Formula  Space group  Functional  Remark  Result
CdH₁₁C₄IN₁₆  No. 1  ML-HSE06  -  estimated bandgap 4.37 eV
GaP(110) deposited on CaSc₂O₄(100), fit 2  -  ML-r2SCAN+rVV10 with HSE06 band edges  -  valence band offset E_v(GaP) − E_v(CaSc₂O₄) 1.63 eV
a-Hf-Al-Zr-Si-O-N (cation ratio Hf:Al:Zr:Si = 51:28:17:4, N/(N+O) = 0.52)  -  ML-r2SCAN with HSE06's shift  a learned potential made the glass; this method failed a lab check  estimated E_Tauc 3.36 eV
N8 O2 Zr9(0001)  No. 166  ML-r²SCAN  -  work function φ 4.74 eV